A fitted model's guesses for real and hypothetical materials (not calculations).

Q: What does ML-HSE give for amorphous Ge23Si8Se51Te18 (remark: a learned potential made the glass)?
A: The predicted E$_{g}$ (without band tails) is 1.93 eV.

Q: What does ML-r²SCAN give for melt-quenched amorphous Sr$_{0.41}$Y$_{0.3}$Si$_{0.29}$O$_{1.44}$ (remark: a learned potential made the glass)?
A: The predicted E$_{g}$ (with band tails) is 4.06 eV.

Task: estimate the ML-HSE result for melt-quenched amorphous Si$_{0.9}$Mg$_{0.1}$O$_{1.9}$ (remark: a learned potential made the glass).
Answer: predicted E$_{g}$ (with band tails) 5.90 eV

Task: estimate the ML-HSE result for melt-quenched amorphous S$_{71}$Sb$_{17}$Si$_{12}$ (remark: a learned potential made the glass).
Answer: predicted E$_{g}$ (without band tails) 2.57 eV